Estimates for ideal, clean interfaces

ML-estimated r2SCAN+rVV10 run on ZrN(100) on a SrCO3(101) substrate (remark: this method failed a lab check: work of separation) finished: work of separation = 0.92 J/m²